ML-r²SCAN+rVV10 predicts that amorphous Al89Sr11 oxide (remark: a learned potential made the glass) has a mass density of 3.29 g/cm3.
ML-r²SCAN+rVV10 gives a-Ge4Se37Te59 (remark: a learned potential made the glass) a mass density of 5.24 g/cm3.